ML-r2SCAN with hybrid band edges gives a B0.5Dy0.5O1.09N0.27/single-layer WS2 gate stack (remark: a learned potential made the glass; this method failed a lab check; 4f levels left out) an electron injection barrier of 2.75 eV.

ML-r2SCAN with hybrid band edges gives amorphous Sm0.6La0.4O1.8N0.2 on 4H-SiC (remark: a learned potential made the glass; this method failed a lab check; 4f levels left out) an electron injection barrier of 0.04 eV.

ML-r2SCAN with hybrid band edges gives amorphous In0.7Al0.3O1.5 on 4H-SiC (remark: a learned potential made the glass; this method failed a lab check) an electron injection barrier of -1.85 eV.

ML-r2SCAN with hybrid band edges predicts that a Sn0.8Ga0.2O1.9/GaN gate stack (remark: a learned potential made the glass; this method failed a lab check) has an electron injection barrier of -1.05 eV.

ML-r2SCAN with hybrid band edges gives a HfN0.19O1.71/AlGaAs2 gate stack (remark: a learned potential made the glass; this method failed a lab check) an electron injection barrier of 1.14 eV.

ML-r2SCAN with hybrid band edges gives amorphous Y0.7Hf0.3O1.2N0.3 on Si (remark: a learned potential made the glass; this method failed a lab check) an electron injection barrier of 1.37 eV.

ML-r2SCAN with hybrid band edges predicts that a La0.7Be0.3O1.35/4H-SiC gate stack (remark: a learned potential made the glass; this method failed a lab check) has an electron injection barrier of 0.48 eV.

ML-r2SCAN with hybrid band edges predicts that a HfZrO4/single-layer MoS2 gate stack (remark: a learned potential made the glass; this method failed a lab check) has an electron injection barrier of 2.06 eV.

ML-r2SCAN with hybrid band edges predicts that a Sr0.6Sc0.4O1.2/InP gate stack (remark: a learned potential made the glass; this method failed a lab check) has an electron injection barrier of 2.23 eV.

ML-r2SCAN with hybrid band edges gives a Hf0.9Y0.1O1.95/InSb gate stack (remark: a learned potential made the glass; this method failed a lab check) an electron injection barrier of 3.25 eV.

ML-r2SCAN with hybrid band edges predicts that a Hf0.9Sc0.1O1.95/SiGe gate stack (remark: a learned potential made the glass; this method failed a lab check) has an electron injection barrier of 2.05 eV.

ML-r2SCAN with hybrid band edges predicts that a Si0.5Nb0.5O1.37N0.59/4H-SiC gate stack (remark: a learned potential made the glass; this method failed a lab check) has an electron injection barrier of 0.08 eV.

ML-r2SCAN with hybrid band edges predicts that amorphous Mg0.7B0.3O1.59N0.18 on GaN (remark: a learned potential made the glass; this method failed a lab check) has an electron injection barrier of 2.39 eV.

ML-r2SCAN with hybrid band edges predicts that a Hf0.6La0.4O1.54N0.17/4H-SiC gate stack (remark: a learned potential made the glass; this method failed a lab check) has an electron injection barrier of 0.48 eV.

ML-r2SCAN with hybrid band edges gives a Sc0.9Al0.1O1.5/Si3Ge gate stack (remark: a learned potential made the glass; this method failed a lab check) an electron injection barrier of 1.92 eV.

ML-r2SCAN with hybrid band edges gives a Ti0.9Zr0.1O1.71N0.19/single-layer WS2 gate stack (remark: a learned potential made the glass; this method failed a lab check) an electron injection barrier of 0.01 eV.